- SrLa4Pt4 (I4/m): ML-r2SCAN predicted band gap with spin-orbit coupling 0.0 eV
- Sr$_{2}$HgAsP (Pnma): ML-HSE06 predicted band gap with spin-orbit coupling 0.6 eV
- K3GeF7 (Cm): ML-HSE06 predicted band gap with spin-orbit coupling 7.5 eV
- C12H20N4O12P4 (P-1): ML-HSE06 predicted band gap with spin-orbit coupling 5.0 eV